ML-r2SCAN+U+rVV10 predicts that CdMnSiO4 in Imma has a shear modulus of 59 GPa.

ML-r2SCAN+U+rVV10 predicts that monoclinic CoZnSr3O6 in C2/c, No. 15 has a shear modulus of 63 GPa.

ML-r2SCAN gives orthorhombic K2La(NO3)5·2H2O in Fdd2, No. 43 a shear modulus of 9.4 GPa.

ML-r2SCAN predicts that monoclinic Ni4CuBa6O15 in C2, No. 5 has a shear modulus of 46.3 GPa.

ML-r2SCAN gives Ca12Sb3Te2P3O in P-1 a shear modulus of 26.4 GPa.

ML-r2SCAN+rVV10 predicts that orthorhombic Au23Zr6 in Pmmm, No. 47 has a shear modulus of 37.9 GPa.

ML-r2SCAN predicts that tetragonal OTb3Sc2Mg2Si4H3 in P4/nmm, No. 129 has a shear modulus of 60 GPa.

ML-r2SCAN+U gives monoclinic CoFe2CrLi4O8 in Cc, No. 9 a shear modulus of 83 GPa.

ML-r2SCAN+rVV10 predicts that Fr2LaAg5Te5 in P3m1 has a shear modulus of 12.9 GPa.

ML-r2SCAN gives monoclinic Ba4Ga2BiSbPd12 in P21, No. 4 a shear modulus of 22.0 GPa.

ML-r2SCAN gives orthorhombic Pd3Ag4La3Ca28 in Imma, No. 74 a shear modulus of 11.6 GPa.

ML-r2SCAN predicts that orthorhombic PdRu5Y6 in Immm, No. 71 has a shear modulus of 48.5 GPa.

ML-r2SCAN gives tetragonal VTi2O6 in P42/mnm, No. 136 a shear modulus of 118 GPa.

ML-r2SCAN predicts that orthorhombic Cu3YBa9Ge8 in Pmmn, No. 59 has a shear modulus of 20.3 GPa.

ML-r2SCAN gives Sc5Al3Fe9Ge4Rh6W3 in P3 a shear modulus of 79 GPa.

ML-r2SCAN+rVV10 predicts that trigonal La2N in P-3m1, No. 164 has a shear modulus of 14.6 GPa.

ML-r2SCAN predicts that hexagonal Ga4Pd6La in P-6m2, No. 187 has a shear modulus of 41.5 GPa.

ML-r2SCAN+rVV10 gives hexagonal BeCs2Te2 in P63/mmc, No. 194 a shear modulus of 5.9 GPa.

ML-r2SCAN predicts that orthorhombic BiPd5Sc6 in Immm, No. 71 has a shear modulus of 31.1 GPa.

ML-r2SCAN+U gives orthorhombic CoV2PaF14 in Imm2, No. 44 a shear modulus of 23.1 GPa.

ML-r2SCAN gives tetragonal SrPtPdSc in I-4m2, No. 119 a shear modulus of 29.9 GPa.

ML-r2SCAN predicts that Ta2WIr in P42/mmc has a shear modulus of 133 GPa.

ML-r2SCAN+rVV10 gives tetragonal ordered Mg0.2Zn0.8S in P-4m2, No. 115 a shear modulus of 31.1 GPa.

ML-r2SCAN gives rhombohedral SnCo2Pr2C in R-3m, No. 166 a shear modulus of 40.7 GPa.

ML-r2SCAN predicts that tetragonal Al3AgCu2 in P-4m2, No. 115 has a shear modulus of 50 GPa.

ML-r2SCAN+rVV10 predicts that monoclinic InNi2SeS2 in P21/c, No. 14 has a shear modulus of 25.8 GPa.

ML-r2SCAN predicts that orthorhombic Rh6ScZr in Pmmn, No. 59 has a shear modulus of 97 GPa.

ML-r2SCAN+rVV10 gives Ag3Pd2 in Cmcm a shear modulus of 42.6 GPa.

ML-r2SCAN gives monoclinic Pt24SnIn3Mg5 in Cm, No. 8 a shear modulus of 72 GPa.

ML-PBEsol gives PuMgSc2S4 in I4/mmm a shear modulus of 53 GPa.

ML-r2SCAN gives hexagonal Al6Th4Y9B15 in P6/mmm, No. 191 a shear modulus of 80 GPa.

ML-r2SCAN predicts that orthorhombic Al2InMgLa in Imm2, No. 44 has a shear modulus of 36.6 GPa.